Machine-learning estimates, not calculations

MoSi2-type TaNi$_{2}$(001)/MoSi2-type OsAl$_{2}$(001) interface / ML-predicted r²SCAN+rVV10 (remark: this method failed a lab check: work of separation) / interface separation energy: 4.88 J/m2
hexagonal LaZn$_{5}$(11-21)/cubic RbI(110) interface / ML-predicted r²SCAN+rVV10 (remark: this method failed a lab check: work of separation) / interface separation energy: 0.4 J/m2